Neural-network predictions for real and hypothetical materials.

formula  symmetry  functional  static dielectric constant
Cr3(PO4)2(OH)2  P21/c  ML-r2SCAN+U and HSE06  6.8
Pr2(I2O6)(IO3)4  P21/c  ML-DFT (r2SCAN)  11.3
AsPO5  P21/c  ML-r2SCAN+U+rVV10  8.0
Ba2Zn2ClF7  P21/m  ML-DFT (r2SCAN)  12.3
Sc31AsO64  Cm  ML-DFT (r2SCAN)  16.2
Cu2ZnSiO4  I-4  ML-r2SCANh  10.6
Li3OsPdF10  R-3  ML-r2SCAN and HSE06  6.04
Hf2SnGeO8  I-42m  ML-hybrid DFT (HSE06)  19.5
SrGe7P12  R-3  ML-r2SCAN and r2SCAN+rVV10  19.8
YFe(AsS4)2  P1  ML-r2SCAN+U and HSE06  10.1
Sr3V9Co18O50  I4/mmm  ML-r2SCAN+U and HSE06  12.7
Ba3CdRuO6  R-3c  ML-r2SCAN+U and PBEsol+U  17.4
ZnMnTeO6  P-31c  ML-r2SCANh  13.8
Ac3GaO6  Cmc21  ML-r2SCAN+rVV10  15.3
Mg2Ti8SiO20  P1  ML-hybrid DFT (HSE06)  27.2
Dy(IO3)3  P21/c  ML-PBE0  10.4